TcFe16Ga7Al48 (space group Immm, orthorhombic) was studied in ML-DFT-r2SCAN, where its Weiss temperature equals 264 K. Hf2PdCa6 (space group P-3m1) was studied in ML-DFT-r2SCAN, where its ε″ (interband, 1.25 eV) equals 24. Within ML-r2SCAN+rVV10 and r2SCAN, BaAgYTe3 (space group P21/m) is found to have a dimensionless Fröhlich coupling strength for electrons of 1.2. Within ML-DFT-r2SCAN, Ga4Pt3IrCa2 (space group P-3m1, trigonal) is found to have a worst-axis resistivity scaling figure of merit ρ0 × λ of 26 ×10⁻¹⁶ Ω m². ZnRhLa (space group C2/m, monoclinic) was studied in ML-DFT-r2SCAN, where its ε″ (interband, 0.5 eV) equals 61. SnGeCl4 (space group C2/m) was studied in ML-r2SCAN+rVV10 shifted to the HSE06 gap, where its birefringence value (Δn) at λ = 589 nm equals 0.12. Within ML-DFT-r2SCAN, Be2SiGeAs3P (space group C2, monoclinic) is found to have a highest long-wavelength LO phonon frequency ωLO of 590 1/cm. AlPdRhHf2 (space group Imm2, orthorhombic) was studied in ML-DFT-r2SCAN, where its interband ε2 averaged over 800–2500 nm equals 35.